In0.8125Ga0.1875P/AlAs0.5625Sb0.4375 on In0.375Al0.625As(001) by ML-HSE06 + spin-orbit coupling (remark: this method failed a lab check) => conduction-band edge of AlAs0.5625Sb0.4375 above that of In0.8125Ga0.1875P 0.49 eV
Ag2GeO4 (Fddd) by ML-r²SCAN => effective hole mass 2.54 mₑ
MnCu2SiTeO3 (No. 8) by ML-r²SCAN => isotopically pure average lattice thermal conductivity at 300 K (r2SCAN, BTE) 1.42 W/m·K
ZrSc2Al4 (I4/mmm) by ML-r²SCAN => modulus of elasticity in shear 64 GPa
amorphous SiO2 with an Al3Zn metal gate by ML-r²SCAN (remark: a learned potential made the glass; this method failed a lab check) => EWF 3.89 eV
ZnAl2S4 (Imma) by ML-r2SCAN, quasi-harmonic to first order => r2SCAN-calculated average linear thermal expansivity at T = 300 K 7.7 10⁻⁶/K
P63/mmc Ru(10-10) on Fm-3m GeTe(111) by ML-r2SCAN+rVV10 with HSE06 band edges (remark: this method failed a lab check) => Ec − EF at the interface 0.21 eV
NaNi2GaO4 (Cmmm) by ML-r2SCAN+U => bulk modulus B 177 GPa
calcium scandium germanate garnet by ML-r²SCAN => electron effective mass 0.48 mₑ
Fe2AlCa2F14 (No. 15) by ML-HSE06 => estimated band gap Eg 1.72 eV
LaAlOxNy glass (La:Al = 94:6, O:N = 69:31) by ML-r2SCAN+rVV10 (remark: a learned potential made the glass) => formation energy per atom (E_form) -2.87 eV/atom
interface of Ga0.5625In0.4375As with Ge0.3125Si0.6875, coherently strained to (001)-oriented GaAs by ML-HSE06 + spin-orbit coupling (remark: this method failed a lab check) => valence-band edge of In0.4375Ga0.5625As above that of Si0.6875Ge0.3125 0.08 eV
tetragonal WB(001) on orthorhombic Mg2PN3(100) by ML-r2SCAN+rVV10 with HSE06 band edges (remark: this method failed a lab check) => Ec − EF at the interface 3.06 eV
B0.06C0.94 glass (density 2.781 g/cm³) by ML-r2SCAN+rVV10 (remark: a learned potential made the glass) => formation energy per atom (E_form) 0.57 eV/atom
GaPt3Ni8 (No. 8) by ML-r²SCAN => modulus of elasticity in shear 85 GPa
WSc6N2 (No. 12) by ML-r²SCAN => E_form -0.88 eV/atom
TlCu2Sr2 (No. 65) by ML-PBEsol => modulus of elasticity in shear 20.0 GPa
cubic Bi12SiO20(100)/tetragonal AgTcO4(001) interface by ML-r2SCAN+rVV10 with HSE06 band edges => valence-band edge of Bi12SiO20 above that of AgTcO4 0.47 eV
BiVO5P (No. 2) by ML-r2SCAN+U => electron effective mass 1.61 mₑ
InNi12Cr3 (No. 123), (103) surface plane by an ML model of the study of adsorption in HSE06+D4 (starting from r2SCAN's structures) => energy of adsorption of H2O from the D4-corrected HSE06 hybrid functional -0.80 eV
HfRh2Au (P4/mmm) by ML-r²SCAN => modulus of elasticity in shear 105 GPa
Sb0.62Te0.11Se0.27 glass by ML-r2SCAN+rVV10 (remark: a learned potential made the glass) => ρ 5.80 g/cm3
CsCa3PrP4O18 (P21) by ML-HSE06 => optical permittivity ε_opt 2.52
amorphous Sb93La7 oxide by an ML model of a learned potential => ρ 4.54 g/cm3
GaAs0.8125P0.1875/Al0.125Ga0.875As0.8125Sb0.1875 on InP(110) by ML-HSE06 + spin-orbit coupling (remark: this method failed a lab check) => conduction-band edge of Al0.125Ga0.875As0.8125Sb0.1875 above that of GaAs0.8125P0.1875 0.15 eV
Ir(111)/La2SiO5(100) by ML-r2SCAN+rVV10 (remark: this method failed a lab check) => W_sep 1.10 J/m²
Rh3CsS5 (No. 12) by ML-r²SCAN => effective hole mass 2.17 mₑ
B3Y2Al (No. 65) by ML-r²SCAN => E_form -0.57 eV/atom
interface of AgSbO3 with PbTiO3, coherently strained to (001)-oriented SrTiO3 by an ML model of a dielectric-dependent hybrid + spin-orbit coupling (remark: this method failed a lab check) => conduction-band edge of PbTiO3 above that of AgSbO3 1.96 eV
interface of K0.5Na0.5Ta0.75Sb0.25O3 with CaGe0.5Sn0.5O3, coherently strained to (001)-oriented SrTiO3 by an ML model of a dielectric-dependent hybrid + spin-orbit coupling (remark: this method failed a lab check) => conduction-band edge of CaSn0.5Ge0.5O3 above that of K0.5Na0.5Ta0.75Sb0.25O3 0.19 eV
K2CaH4 (I4/mmm) by ML-r²SCAN => electron effective mass 0.81 mₑ
Sn4Co2Y3 (No. 12), (311) surface plane by ML-r²SCAN => work function 3.91 eV